Surrogate-model predictions for possibly hypothetical materials (not calculations).

formula  theory  remark  result
PbTiO₃/KNbO₃ heterojunction grown on PrLuO₃(001)  an ML model of a dielectric-dependent hybrid with spin–orbit coupling  this method failed a lab check  ΔEc (KNbO₃ relative to PbTiO₃) -0.35 eV
β-Al₁.₂₅In₀.₅Ga₀.₂₅O₃/β-Al₀.₅In₀.₂₅Ga₁.₂₅O₃ heterojunction grown on β-Ga₂O₃(010)  an ML model of a dielectric-dependent hybrid with spin–orbit coupling  this method failed a lab check  ΔEc (β-Al₀.₅In₀.₂₅Ga₁.₂₅O₃ relative to β-Al₁.₂₅In₀.₅Ga₀.₂₅O₃) -0.17 eV
Ca₀.₅Pb₀.₅HfO₃/SrZr₀.₇₅Hf₀.₂₅O₃ heterojunction grown on PrScO₃(001)  an ML model of a dielectric-dependent hybrid with spin–orbit coupling  this method failed a lab check  ΔEc (SrZr₀.₇₅Hf₀.₂₅O₃ relative to Ca₀.₅Pb₀.₅HfO₃) 0.09 eV
Ba₀.₅Sr₀.₅Hf₀.₂₅Sn₀.₇₅O₃/YInO₃ heterojunction grown on Ba₀.₅Sr₀.₅Hf₀.₂₅Sn₀.₇₅O₃(001)  an ML model of a dielectric-dependent hybrid with spin–orbit coupling  this method failed a lab check  ΔEc (YInO₃ relative to Ba₀.₅Sr₀.₅Hf₀.₂₅Sn₀.₇₅O₃) 0.43 eV
β-Al₁.₂₅In₀.₅Ga₀.₂₅O₃/β-Al₀.₇₅In₀.₂₅GaO₃ heterojunction grown on β-Ga₂O₃(001)  an ML model of a dielectric-dependent hybrid with spin–orbit coupling  this method failed a lab check  ΔEc (β-Al₀.₇₅In₀.₂₅GaO₃ relative to β-Al₁.₂₅In₀.₅Ga₀.₂₅O₃) 0.00 eV
SrSnO₃/K₀.₅Ag₀.₅Ta₀.₇₅Sb₀.₂₅O₃ heterojunction grown on AgTaO₃(001)  an ML model of a dielectric-dependent hybrid with spin–orbit coupling  this method failed a lab check  ΔEc (K₀.₅Ag₀.₅Ta₀.₇₅Sb₀.₂₅O₃ relative to SrSnO₃) -0.18 eV
YAl₀.₅In₀.₅O₃/K₀.₅Ag₀.₅NbO₃ heterojunction grown on SrTiO₃(001)  an ML model of a dielectric-dependent hybrid with spin–orbit coupling  this method failed a lab check  ΔEc (K₀.₅Ag₀.₅NbO₃ relative to YAl₀.₅In₀.₅O₃) -3.09 eV
β-Al₀.₇₅In₀.₂₅GaO₃/β-Al₀.₂₅In₀.₅Ga₁.₂₅O₃ heterojunction grown on β-Ga₂O₃(001)  an ML model of a dielectric-dependent hybrid with spin–orbit coupling  this method failed a lab check  ΔEc (β-Al₀.₂₅In₀.₅Ga₁.₂₅O₃ relative to β-Al₀.₇₅In₀.₂₅GaO₃) -0.63 eV
β-Al₁.₅Ga₀.₅O₃/β-AlGaO₃ heterojunction grown on β-Al₁.₂₅Ga₀.₇₅O₃(010)  an ML model of a dielectric-dependent hybrid with spin–orbit coupling  this method failed a lab check  ΔEc (β-AlGaO₃ relative to β-Al₁.₅Ga₀.₅O₃) -0.42 eV
LaAlO₃/LaGaO₃ heterojunction grown on BiAl₀.₇₅Sc₀.₂₅O₃(001)  an ML model of a dielectric-dependent hybrid with spin–orbit coupling  this method failed a lab check  ΔEc (LaGaO₃ relative to LaAlO₃) -0.05 eV
PbSn₀.₂₅Ti₀.₇₅O₃/NaSbO₃ heterojunction grown on LSAT(001)  an ML model of a dielectric-dependent hybrid with spin–orbit coupling  this method failed a lab check  ΔEc (NaSbO₃ relative to PbSn₀.₂₅Ti₀.₇₅O₃) -0.88 eV
SrHf₀.₅Ti₀.₅O₃/PbHfO₃ heterojunction grown on PbSnO₃(001)  an ML model of a dielectric-dependent hybrid with spin–orbit coupling  this method failed a lab check  ΔEc (PbHfO₃ relative to SrHf₀.₅Ti₀.₅O₃) -0.17 eV
PbTiO₃/KNbO₃ heterojunction grown on GdScO₃(001)  an ML model of a dielectric-dependent hybrid with spin–orbit coupling  this method failed a lab check  ΔEc (KNbO₃ relative to PbTiO₃) -0.48 eV
BaZrO3/Ba0.5Pb0.5TiO3 on Ba0.5Pb0.5TiO3(001)  an ML model of a dielectric-dependent hybrid with spin–orbit coupling  this method failed a lab check  ΔEc (Ba₀.₅Pb₀.₅TiO₃ relative to BaZrO₃) -1.43 eV
Na₀.₅Ag₀.₅NbO₃/SrSnO₃ heterojunction grown on PrScO₃(001)  an ML model of a dielectric-dependent hybrid with spin–orbit coupling  this method failed a lab check  ΔEc (SrSnO₃ relative to Na₀.₅Ag₀.₅NbO₃) 0.58 eV
PbTiO3/KNbO3 on AgTa0.25Sb0.75O3(001)  an ML model of a dielectric-dependent hybrid with spin–orbit coupling  this method failed a lab check  ΔEc (KNbO₃ relative to PbTiO₃) -0.57 eV
SrSn₀.₇₅Ti₀.₂₅O₃/BiLuO₃ heterojunction grown on BaHf₀.₇₅Ti₀.₂₅O₃(001)  an ML model of a dielectric-dependent hybrid with spin–orbit coupling  this method failed a lab check  ΔEc (BiLuO₃ relative to SrSn₀.₇₅Ti₀.₂₅O₃) 0.16 eV
β-AlGaO₃/β-Al₁.₅In₀.₂₅Ga₀.₂₅O₃ heterojunction grown on β-AlGaO₃(001)  an ML model of a dielectric-dependent hybrid with spin–orbit coupling  this method failed a lab check  ΔEc (β-Al₁.₅In₀.₂₅Ga₀.₂₅O₃ relative to β-AlGaO₃) -0.10 eV
PbGeO3/KTaO3 on K0.5Na0.5NbO3(001)  an ML model of a dielectric-dependent hybrid with spin–orbit coupling  this method failed a lab check  ΔEc (KTaO₃ relative to PbGeO₃) 1.91 eV
β-AlGaO₃/β-Al₁.₅In₀.₂₅Ga₀.₂₅O₃ heterojunction grown on β-Al₁.₅In₀.₂₅Ga₀.₂₅O₃(010)  an ML model of a dielectric-dependent hybrid with spin–orbit coupling  this method failed a lab check  ΔEc (β-Al₁.₅In₀.₂₅Ga₀.₂₅O₃ relative to β-AlGaO₃) -0.17 eV
KNbO₃/SrHfO₃ heterojunction grown on SrTiO₃(001)  an ML model of a dielectric-dependent hybrid with spin–orbit coupling  this method failed a lab check  ΔEc (SrHfO₃ relative to KNbO₃) 3.11 eV
β-Al₀.₇₅Ga₁.₂₅O₃/β-AlIn₀.₅Ga₀.₅O₃ heterojunction grown on β-AlGaS₃(2̄01)  an ML model of a dielectric-dependent hybrid with spin–orbit coupling  this method failed a lab check  ΔEc (β-AlIn₀.₅Ga₀.₅O₃ relative to β-Al₀.₇₅Ga₁.₂₅O₃) -0.53 eV
CaTiO3/CaZr0.5Ti0.5O3 on SrTiO3(001)  an ML model of a dielectric-dependent hybrid with spin–orbit coupling  this method failed a lab check  ΔEc (CaZr₀.₅Ti₀.₅O₃ relative to CaTiO₃) 0.65 eV
K₀.₅Na₀.₅NbO₃/Ca₀.₅Pb₀.₅Sn₀.₅Ti₀.₅O₃ heterojunction grown on KTa₀.₂₅Nb₀.₇₅O₃(001)  an ML model of a dielectric-dependent hybrid with spin–orbit coupling  this method failed a lab check  ΔEc (Ca₀.₅Pb₀.₅Sn₀.₅Ti₀.₅O₃ relative to K₀.₅Na₀.₅NbO₃) 1.42 eV